Rough figures, taken from calculations and perturbed at random

Crystal  Symmetry  System  Method  Remark  Result
alpha-Al2O3  R-3c  Ge on Al's site next to Mg on Al's site  approximate HSE06  some electrons of Ge_Al–Mg_Al(-3) may be the host's own  ε(2-/3-) − E$_{v}$ 8.11 eV
SnO  P4/nmm  Br migration by the interstitial mechanism, tetragonal, charge +1  approximate r2SCAN  -  migration energy for two-dimensional diffusion in the (0 0 1) plane 0.91 eV
wurtzite BeO  #186  vacancy-vacancy pair (V$_{O}$–V$_{O}$)  approximate HSE06  -  association energy (neutral defects, isolated defects minus complex) -0.03 eV
Ge  -  Si-P pair (Si$_{Ge}$–P$_{Ge}$)  approximate HSE06  -  association energy (Fermi energy at the conduction band edge, isolated defects minus complex) -0.05 eV
AlN  -  Si-Sc pair (Si$_{Al}$–Sc$_{Al}$)  approximate HSE06  -  association energy (Fermi energy at the conduction band edge, isolated defects minus complex) 0.6 eV
2H-MoS2  P63/mmc  C on S's site next to C on S's site  approximate HSE06  -  association energy (neutral defects, isolated defects minus complex) 0.78 eV
rutile (TiO$_{2}$)  -  vacancy-F pair (V$_{O}$–F$_{O}$)  approximate HSE06  sensitive to the host's soft mode; F_O–v_O(+3) may not be converged  association energy (Fermi energy at mid-gap, isolated defects minus complex) 0.4 eV
InP  -  Mg–vacancy pair moving on the In sublattice, net charge -4  approximate HSE06  The guest and the vacancy have formal charges of one sign, so they may repel, and be kept together only by the definition; In r2SCAN a form with the empty site further from the guest, or the host further rearranged, lies up to 0.2 eV below the lowest compact form  3D migration energy barrier E$_{m}$ 1.83 eV
C  #227  Be-As pair (Be$_{C}$–As$_{C}$)  approximate HSE06  -  association energy (As$_{C}^{+}$ + Be$_{C}^{0}$ ⇌ (As$_{C}$-Be$_{C}$)$^{+}$, isolated defects minus complex) 3.33 eV
BN  F-43m  Zr migration by the interstitial mechanism, zinc-blende, charge +4  approximate HSE06  In r2SCAN a form with the displaced host atom further from the guest, or the host further rearranged, lies up to 0.6 eV below the lowest compact form  3D migration energy barrier E$_{m}$ 4.04 eV
HfO2  P21/c  F migration by the interstitial mechanism, monoclinic, charge +1  approximate HSE06  The r2SCAN search in 96 sites also met a path whose top is at only about 1.8 eV; At the highest saddle the closed shell isn't the lowest electronic state; If the spin changes on the way, to 2 unpaired electrons, the barrier in r2SCAN could be as low as 1.86 eV; If the spin changes on the way, to 2 unpaired electrons, the barrier in HSE06 could be as low as 2.31 eV  migration energy for two-dimensional diffusion in the (1 0 0) plane 3.46 eV
ZnGaInO$_{4}$  #10  Sn-F pair (Sn$_{Ga}$–F$_{O}$), ordered alloy structure  approximate HSE06  -  ε(2+/0) − E$_{v}$ 2.72 eV
rhombohedral AlLaO$_{3}$  #167  Si-Si pair (Si$_{Al}$–Si$_{Al}$)  approximate HSE06  -  association energy (Fermi energy at mid-gap, isolated defects minus complex) -0.03 eV
monoclinic ZrO$_{2}$  #14  La-Hf pair (La$_{Zr}$–Hf$_{Zr}$)  approximate HSE06  the host may rearrange around La_Zr(+2)  association energy (Hf$_{Zr}^{0}$ + La$_{Zr}^{2+}$ ⇌ (Hf$_{Zr}$-La$_{Zr}$)$^{2+}$, isolated defects minus complex) -0.03 eV
HfSiO$_{4}$  #141  Si-B pair (Si$_{Hf}$–B$_{Si}$)  approximate HSE06  -  association energy (B$_{Si}^{-}$ + Si$_{Hf}^{0}$ ⇌ (B$_{Si}$-Si$_{Hf}$)$^{-}$, isolated defects minus complex) 0.93 eV
4H-SiC  #186  vacancy-Ge pair (V$_{C}$–Ge$_{Si}$)  approximate HSE06  -  E$_{c}$ − ε(0/-) 0.64 eV
ZnO  -  Na$_{i}$ migration, singly positive  approximate HSE06  -  migration energy for two-dimensional diffusion in the (0 0 1) plane 1.07 eV
GaN  -  O-Mn pair (O$_{N}$–Mn$_{Ga}$)  approximate HSE06  -  association energy (Mn$_{Ga}^{0}$ + O$_{N}^{+}$ ⇌ (Mn$_{Ga}$-O$_{N}$)$^{+}$, isolated defects minus complex) 0.37 eV
beta-Ga$_{2}$O$_{3}$  #12  In-In pair (In$_{Ga}$–In$_{Ga}$)  approximate HSE06  -  association energy (neutral defects, isolated defects minus complex) 0.21 eV
Si  -  Sn-Bi pair (Sn$_{Si}$–Bi$_{Si}$)  approximate HSE06  -  association energy (Fermi energy at mid-gap, isolated defects minus complex) -0.38 eV
cubic Y2O3  Ia-3  F on O's site next to N on O's site  approximate HSE06  F_O–N_O(+5) may not be converged  ε(5+/3+) − E$_{v}$ 1.21 eV
Pt  -  Mg–vacancy pair moving on the Pt sublattice  approximate r2SCAN  -  3D migration energy barrier E$_{m}$ 1.52 eV
CuAu-I ordered In$_{0.5}$Ga$_{0.5}$As  -  vacancy-Sn pair (V$_{Ga}$–Sn$_{In}$), ordered alloy structure  approximate HSE06  Sn_In–v_Ga can rearrange into a lower defect; v_Ga can rearrange into a lower defect  association energy (Sn$_{In}^{+}$ + V$_{Ga}^{3-}$ ⇌ (Sn$_{In}$-V$_{Ga}$)$^{2-}$, isolated defects minus complex) 0.53 eV
MgO  -  vacancy-Ti pair (V$_{O}$–Ti$_{Mg}$)  approximate HSE06  -  association energy (Ti$_{Mg}^{0}$ + V$_{O}^{0}$ ⇌ (Ti$_{Mg}$-V$_{O}$)$^{0}$, isolated defects minus complex) 0.96 eV
WS$_{2}$  #194  Mn$_{i}$ migration, bulk 2H, doubly positive, unpaired electrons: 5  approximate r2SCAN  -  migration energy for two-dimensional diffusion in the (0 0 1) plane 0.88 eV
bixbyite In$_{2}$O$_{3}$  #206  O-Ga pair (O$_{i}$–Ga$_{In}$)  approximate HSE06  -  ε(+/0) − E$_{v}$ 0.84 eV
rutile GeO2  P42/mnm  Sb on Ge's site next to a vacancy of Ge  approximate HSE06  the host may rearrange around Sb_Ge–v_Ge(0); the host may rearrange around v_Ge(-1); v_Ge can rearrange into a lower defect  association energy (Sb$_{Ge}^{+}$ + V$_{Ge}^{-}$ ⇌ (Sb$_{Ge}$-V$_{Ge}$)$^{0}$, isolated defects minus complex) 1.2 eV
SnO$_{2}$  #136  C–vacancy pair moving on the O sublattice, rutile, net charge 0, unpaired electrons: 2  approximate HSE06  At the lowest form or the saddle a carrier is only weakly bound, and spreads over much of the supercell  E$_{m}$ along [0 0 1] 2.24 eV
ordered Hf$_{0.5}$Zr$_{0.5}$O$_{2}$  #7  vacancy-vacancy pair (V$_{Zr}$–V$_{O}$), ordered alloy structure  approximate HSE06  -  ε(3-/4-) − E$_{v}$ 6 eV
zircon-type ZrSiO$_{4}$  -  Al-on-Si substitution (Al$_{Si}$)  approximate HSE06  -  ε(0/-) − E$_{v}$ 0.85 eV
alpha-quartz SiO$_{2}$  -  K-S pair (K$_{i}$–S$_{O}$)  approximate HSE06  S_O–K_i(+2) is lower with its parts further apart  association energy (S$_{O}^{+}$ + K$_{i}^{+}$ ⇌ (S$_{O}$-K$_{i}$)$^{2+}$, isolated defects minus complex) -0.86 eV